Source of all values: a machine-learned model estimating the named method's output, not calculations or measurements. Some random noise has been added.

In estimated HSE06, the pair binding energy (neutral charge states, negative if unbound) associated with Y on the Si sublattice with an extra Cr atom between lattice sites as its nearest neighbour in SiGe is 1.8 eV.
For the binding energy (energy released when two neutral defects form a neutral pair) of H substituting for Ge paired with Mo substituting for Ge at nearest-neighbour distance in germanium, estimated HSE06 yields 2.08 eV.
The table lists the estimated HSE06 capture energy (drop in energy on adding one neutral interstitial to the neutral cluster) for the defect in silicon made by adding an interstitial C atom to a single Zn2V defect as 4.4 eV.
In estimated HSE06, the vacancy-dopant cluster binding energy (amount by which the neutral cluster lies below all its isolated neutral parts) associated with the vacancy-dopant cluster Sb2AlV in silicon is 4.8 eV.
Entry for the defect in silicon made by adding the Mo_i defect to a vacant site bordered by one N in substitutional positions (remark: all defects neutral): estimated HSE06 binding energy of the added interstitial = 3.03 eV.
For the Nb interstitial immediately neighbouring the Y-on-Ge substitution in Ge (Fd-3m) (remark: all defects neutral), the pair binding energy expected from estimated HSE06 is 2.4 eV.
With the estimated HSE06 functional, the defect-pair binding energy for the 1NN complex of a single Ru interstitial with the Ni_i defect in SiGe, ordered as zinc blende (the real alloy is random) (remark: all defects neutral) works out to about 1.41 eV.
In this work, the binding energy (cost of moving the two defects far apart, all species neutral) for Ge containing a single Y atom replacing Ge and an extra H atom between lattice sites as nearest neighbours at the estimated HSE06 level is 2.18 eV.
Here the defect binding energy (pair and separate parts all uncharged, positive means bound) for an extra Au atom between lattice sites next to an extra Pd atom between lattice sites in SiGe is given by estimated HSE06 as 1.18 eV.
The sequential binding energy (energy with which the preformed neutral cluster holds one further neutral interstitial) obtained with estimated HSE06 for the Mn_i defect attached to a vacancy whose nearest neighbours include one N in Si is 3.3 eV.
The estimated HSE06 binding energy for the nearest-neighbour pair of interstitial O and Pd occupying one Si site in Si (remark: all defects neutral) is 0.3 eV.
When germanium containing the Pd interstitial attached to a vacancy decorated with four Bi on adjacent substitutional sites is treated with estimated HSE06, the interstitial detachment energy (cost of moving the added interstitial far from the cluster, all species neutral) is 0.5 eV.
